Surrogate-model predictions

ML-predicted r²SCAN+rVV10 gives P63/mmc Co(0001) on Fd-3m C(110) (remark: this method failed a lab check: work of separation) a work of separation of 4.41 J/m².